According to ML-r2SCAN with HSE06 band edges, a WIr$_{3}$ contact on ZnSe(110) (remark: this method failed a lab check) has an n-type barrier height of 0.81 eV.

According to ML-r2SCAN with HSE06 band edges, a TaC contact on ZnO(000$\bar{1}$) (remark: this method failed a lab check) has an n-type barrier height of -0.02 eV.

At the ML-r2SCAN with HSE06 band edges level, a MoIr$_{3}$ contact on Ge(110) (remark: this method failed a lab check) shows an n-type barrier height of 0.50 eV.

According to ML-r2SCAN with HSE06 band edges, a TaV$_{2}$ contact on 3C-SiC(110) (remark: this method failed a lab check) has an n-type barrier height of 0.36 eV.

At the ML-r2SCAN with HSE06 band edges level, a MoN contact on GaN(000$\bar{1}$) (remark: this method failed a lab check) shows an n-type barrier height of 1.45 eV.

At the ML-r2SCAN with HSE06 band edges level, a ZrMo$_{2}$ contact on GaN(0001) (remark: this method failed a lab check) shows an n-type barrier height of 0.80 eV.

At the ML-r2SCAN with HSE06 band edges level, a Hf$_{3}$Rh$_{5}$ contact on 3C-SiC(001) (remark: this method failed a lab check) shows an n-type barrier height of 0.71 eV.

At the ML-r2SCAN with HSE06 band edges level, an YTe contact on Si(110) (remark: this method failed a lab check) shows an n-type barrier height of 0.52 eV.

At the ML-r2SCAN with HSE06 band edges level, a TiGe$_{2}$ contact on α-Ga$_{2}$O$_{3}$(0001) (remark: this method failed a lab check) shows an n-type barrier height of 0.39 eV.

According to ML-r2SCAN with HSE06 band edges, a TiCu$_{2}$Al contact on AlGaAs$_{2}$(001) (remark: this method failed a lab check) has an n-type barrier height of 0.72 eV.

According to ML-r2SCAN with HSE06 band edges, a Nb$_{3}$Ir contact on ZnO(000$\bar{1}$) (remark: this method failed a lab check) has an n-type barrier height of 0.21 eV.

According to ML-r2SCAN with HSE06 band edges, an IrSn$_{2}$ contact on ZnSe(001) (remark: this method failed a lab check) has an n-type barrier height of 1.16 eV.